cesium dichloroiodide (01-12) grown on beryllium telluride (110) | ML-r2SCAN+rVV10 with HSE06 band edges | valence offset (film less substrate) -1.66 eV
copper aluminum disulfide (101) grown on indium phosphide (110) | ML-r2SCAN+rVV10 with HSE06 band edges | valence offset (film less substrate) -0.29 eV
Pm-3m PbTiO3(100) on R-3m BaGeF6(01-12) | ML-r2SCAN+rVV10 with HSE06 band edges | valence offset (film less substrate) 4.31 eV
orthorhombic bismuth vanadate (010) grown on hexagonal gallium nitride (11-20) | ML-r2SCAN+rVV10 with HSE06 band edges | valence offset (film less substrate) -0.96 eV